formula, space group, functional, F_vib including zero-point energy at 600 K [meV/atom]
Zn₄Zr₃TiN₈, P3m1, ML-r2SCAN meta-GGA, -52
B₈Te₉O₃, Cc, ML-r2SCAN+rVV10, -75
Co₃GeSi₂, P6/mmm, ML-r2SCAN meta-GGA, -88
K₂NaGaAs₂, Pmmn, ML-r2SCAN+rVV10, -191